{"compound": "amorphous Ni94Al6 oxynitride with 66% N", "method": "ML-r²SCAN+rVV10", "remark": "a learned potential made the glass", "mass density [g/cc]": 5.86}
{"compound": "amorphous Ge39S42As19", "method": "ML-r²SCAN+rVV10", "remark": "a learned potential made the glass", "mass density [g/cc]": 3.78}
{"compound": "amorphous Ge29Si28B25P18 oxide", "method": "ML-r²SCAN+rVV10", "remark": "a learned potential made the glass", "mass density [g/cc]": 2.71}
{"compound": "amorphous Hf41Si28Zr26Ta5 oxide", "method": "ML-r²SCAN+rVV10", "remark": "a learned potential made the glass", "mass density [g/cc]": 6.27}
{"compound": "amorphous 79.5HfO2–20.5Lu2O3 (mol%)", "method": "ML-r²SCAN+rVV10", "remark": "a learned potential made the glass", "mass density [g/cc]": 9.42}
{"compound": "amorphous 59.2Al2O3–33.3HfO2–7.5Li2O (mol%)", "method": "ML-r²SCAN+rVV10", "remark": "a learned potential made the glass", "mass density [g/cc]": 4.72}
{"compound": "amorphous Al80Ti13Cr7 oxide", "method": "ML-r²SCAN+rVV10", "remark": "a learned potential made the glass", "mass density [g/cc]": 3.44}
{"compound": "Co51B26Zr14Mo9 glass", "method": "ML-DFT-r2SCAN", "remark": "a learned potential made the glass", "mass density [g/cc]": 7.96}
{"compound": "amorphous Cr68Ba32 oxide", "method": "ML-r²SCAN+rVV10", "remark": "a learned potential made the glass", "mass density [g/cc]": 4.64}
{"compound": "amorphous Si0.72Zr0.28O0.743N0.838", "method": "ML-r²SCAN+rVV10", "remark": "a learned potential made the glass", "mass density [g/cc]": 3.62}
{"compound": "amorphous Zr59Nb21Fe20 oxide", "method": "ML-r²SCAN+rVV10", "remark": "a learned potential made the glass", "mass density [g/cc]": 5.29}
{"compound": "amorphous 67.7SiO2–28.1MgO–4.2B2O3 (mol%)", "method": "ML-r²SCAN+rVV10", "remark": "a learned potential made the glass", "mass density [g/cc]": 2.45}
{"compound": "amorphous Si81Zr10Al5B4 oxide", "method": "ML-r²SCAN+rVV10", "remark": "a learned potential made the glass", "mass density [g/cc]": 2.47}
{"compound": "Ni73Na27 glass", "method": "ML-DFT-r2SCAN", "remark": "a learned potential made the glass", "mass density [g/cc]": 5.92}
{"compound": "amorphous Si73Ba27 oxynitride with 21% N", "method": "ML-r²SCAN+rVV10", "remark": "a learned potential made the glass", "mass density [g/cc]": 3.53}
{"compound": "amorphous Sn17As11Se63Te9", "method": "ML-r²SCAN+rVV10", "remark": "a learned potential made the glass", "mass density [g/cc]": 4.81}